# ML estimates for possibly hypothetical materials (not first-principles results)

With ML-r2SCAN with HSE06 band edges, we obtain for antisite Sr on the La sublattice in SrLaO₂Br (space group Cmcm, No. 63) (at the chemical potential limit most favorable to the defect) (remark: further charges may be stable) a defect formation enthalpy with the Fermi energy at midgap of 0.0 eV. With ML-r2SCAN, we obtain for Na₅Gd₄Si₄O₁₆F (space group I4̄, No. 82) a hole mass of 13 m_e.